tetragonal ZnMgSi2As4 (I-4), Sb_Si | ML-HSE06 (remark: further charges may be stable) | donor level (0/+1) above Ev: 1.46 eV
orthorhombic HgBaSe2 (Pmc21), Eu_Ba | ML-r²SCAN+rVV10 with HSE06 band edges (remark: further charges may be stable) | donor level (0/+1) above Ev: 0.54 eV
tetragonal BiGaPt2Zr2 (I-42d), As_Bi | ML-HSE06 (remark: further charges may be stable) | donor level (0/+1) above Ev: 0.01 eV
monoclinic InMgAgSe3 (Cm), Al_Mg | ML-r²SCAN+rVV10 with HSE06 band edges (remark: further charges may be stable) | donor level (0/+1) above Ev: 1.14 eV
BiBr·H2O (Cmcm), interstitial Br | ML-HSE06 (remark: further charges may be stable) | donor level (0/+1) above Ev: 1.43 eV
YAsO4 (I41/amd), N on O's site | ML-r²SCAN with HSE06 band edges (remark: further charges may be stable) | donor level (0/+1) above Ev: 1.49 eV
monoclinic chromia (C2/m), O_i | ML-r²SCAN with HSE06 band edges (remark: further charges may be stable) | donor level (0/+1) above Ev: 0.87 eV
tetragonal ZnScAsO (P4/nmm), As_O | ML-r²SCAN with HSE06 band edges (remark: further charges may be stable) | donor level (0/+1) above Ev: 0.62 eV
tetragonal HgCaSe2 (I-42d), Hg_Ca | ML-r²SCAN with HSE06 band edges (remark: further charges may be stable) | donor level (0/+1) above Ev: 0.19 eV
MgCd4Se5 (R3m), Al on Mg's site | ML-r²SCAN+rVV10 with HSE06 band edges (remark: further charges may be stable) | donor level (0/+1) above Ev: 1.78 eV
monoclinic Zr2HfCa3N6 (C2/m), Cr_Zr | ML-HSE06 (remark: further charges may be stable) | donor level (0/+1) above Ev: 0.14 eV
monoclinic Ba6SeS5 (C2/m), S_i | ML-HSE06 (remark: further charges may be stable) | donor level (0/+1) above Ev: 0.28 eV
orthorhombic TaMg2N3 (Cmc21), V_N | ML-DD-RSH-CAM (remark: further charges may be stable) | donor level (0/+1) above Ev: 3.63 eV
cubic magnesium selenide (F-43m), V_Se | ML-r²SCAN with HSE06 band edges (remark: further charges may be stable) | donor level (0/+1) above Ev: 2.06 eV
monoclinic Re2Hg5O10 (P21/c), Re_Hg | ML-r²SCAN with HSE06 band edges (remark: further charges may be stable) | donor level (0/+1) above Ev: 1.87 eV
GeSi8C9 (P31m), B on Si's site | ML-HSE06 (remark: further charges may be stable) | donor level (0/+1) above Ev: 0.06 eV
triclinic PtSi3As2 (P1), S_As | ML-r²SCAN with HSE06 band edges (remark: further charges may be stable) | donor level (0/+1) above Ev: 0.74 eV
SiC (P3m1), P on Si's site | ML-HSE06 (remark: further charges may be stable) | donor level (0/+1) above Ev: 2.73 eV
triclinic TiBa4N4 (P-1), N_i | ML-HSE06 (remark: further charges may be stable) | donor level (0/+1) above Ev: 0.65 eV
hexagonal VLiSeS (P63mc), Vac_S | ML-DD-RSH-CAM (remark: further charges may be stable) | donor level (0/+1) above Ev: 0.84 eV
cubic boron arsenide (F-43m), Si_B | ML-r²SCAN with HSE06 band edges (remark: further charges may be stable) | donor level (0/+1) above Ev: 1.79 eV
monoclinic BaP3 (C2/m), S_P | ML-r²SCAN+rVV10 with HSE06 band edges (remark: further charges may be stable) | donor level (0/+1) above Ev: 0.79 eV
tetragonal PaBiO4 (I41/amd), Pa_Bi | ML-r²SCAN with HSE06 band edges (remark: further charges may be stable) | donor level (0/+1) above Ev: 3.08 eV
tetragonal CdSrSi2P4 (I-4), V_P | ML-HSE06 (remark: further charges may be stable) | donor level (0/+1) above Ev: 0.89 eV